Predictions of a model fitted to DFT for known or invented materials.

Compound & Theory & Unrelaxed work of separation W_sep [J/m²] \\
\hline
1L-BiOBr contacted by Al(110) & ML-r2SCAN+rVV10 & 0.31 \\
monolayer Bi2Se3 on Cu(110) & ML-r2SCAN+rVV10 & 1.64 \\